Rough figures, taken from calculations and perturbed at random

- monoclinic ZrO2 in P21/c, Ge on Zr's site next to Ti on Zr's site: approximate HSE binding energy (positive if they attract) (Ge_Zr(+1) + Ti_Zr(0) → Ge_Zr–Ti_Zr(+1)) 0.48 eV